Note that the room-temperature ML-estimated fundamental band gap of Nd2Te2.97Se0.03 is 1.09 eV.
Note that the room-temperature ML-estimated bulk modulus K of CuCeSi3 is 110 GPa.